According to ML-DFT (r2SCAN), hexagonal V5Si3B (space group #193) has an ε″ (interband, 2 eV) of 20.

At the ML-DFT (r2SCAN) level, Sr2InNi4Sb3 (space group P-4m2) shows an ε″ (interband, 2 eV) of 9.

At the ML-DFT (r2SCAN) level, tetragonal Pr3W2Si2N3 (space group #139) shows an ε″ (interband, 2 eV) of 13.

According to ML-DFT (r2SCAN), Ti3GaC2 MAX phase has an ε″ (interband, 2 eV) of 20.

According to ML-DFT (r2SCAN), hexagonal Lu3Mn3Li2Si (space group #189) has an ε″ (interband, 2 eV) of 17.

According to ML-DFT (r2SCAN), tetragonal Sc2Pt3AuGe4 (space group #115) has an ε″ (interband, 2 eV) of 16.

According to ML-DFT (r2SCAN), tetragonal Y6Ge3N2 (space group #139) has an ε″ (interband, 2 eV) of 12.

At the ML-DFT (r2SCAN) level, tetragonal CoRuIn2 (space group #123) shows an ε″ (interband, 2 eV) of 17.